{"compound": "rhodium carbide (RhC)", "space_group": "Cmcm, orthorhombic", "system": "carbon diffusion via vacancies, path: the easiest", "method": "ML-r2SCAN on a learned potential's paths", "Em [eV]": 1.60}
{"compound": "magnesium tantalum oxide (Mg4Ta2O9)", "space_group": "P-3c1, trigonal", "system": "(10-10) surface, from the bulk band edges", "method": "ML-r2SCAN", "ionization potential [eV]": 6.28}
{"compound": "KTaO3/BiGa0.25Sc0.75O3 heterostructure on a (001) Ca0.5Pb0.5HfO3 substrate", "method": "an ML model of a dielectric-dependent hybrid + spin-orbit coupling", "remark": "this method failed a lab check", "VBO (KTaO3 − BiGa0.25Sc0.75O3) [eV]": -0.77}
{"compound": "Ti3C2Cl2–1L ZrNCl interface", "method": "ML-r2SCAN+rVV10 with HSE06 band edges", "remark": "this method failed a lab check", "electron injection barrier [eV]": 0.25}
{"compound": "tin oxide (Sn3O5)", "space_group": "C2/m, monoclinic", "system": "(001) surface, from the bulk band edges", "method": "ML-r2SCAN+U", "ionization potential [eV]": 5.63}
{"compound": "Cu2AgAsSe4", "space_group": "I-42m, tetragonal", "method": "ML-r2SCAN", "remark": "without LO-TO splitting", "ω_max(Γ) [1/cm]": 235}
{"compound": "Y4CoSe2S", "space_group": "P2/m, monoclinic", "method": "ML-r2SCAN", "remark": "without LO-TO splitting", "ω_max(Γ) [1/cm]": 271}
{"compound": "Pt8InBi2", "space_group": "C2/m", "system": "(100) surface", "method": "an ML model of the study of adsorption in HSE06 (starting from r2SCAN's structures)", "H adsorption energy (HSE06) [eV]": -0.53}